Task: estimate the ML-r2SCAN+rVV10 result for glassy Te₀.₈Si₀.₁Ge₀.₀₅Se₀.₀₅ (remark: a learned potential made the glass).
Answer: modulus of elasticity 18.0 GPa